crystal; symmetry; functional; modulus of elasticity in shear [GPa]
KBa3POTe; I4mm; ML-r2SCAN; 18
Nd2W3O12; C2/c; ML-r2SCAN; 33
La3Y2Hf5N10; R3m; ML-r2SCAN; 138
ScHf2Cu3Zn3; Amm2; ML-r2SCAN; 48
Cs2MgIF3; Fd-3m; ML-r2SCAN; 14
Sc9Tl3C2; P-3m1; ML-r2SCAN+rVV10; 65
Ho(OH)3; R-3; ML-r2SCAN; 34
CuSnB4As2; P-4m2; ML-r2SCAN+rVV10; 79